Output of a DFT surrogate for materials that may not exist (not calculations)

Calculations on BePH3 (C2) with ML-r²SCAN+rVV10 yield an energy separation between the two highest valence bands of 1.11 eV.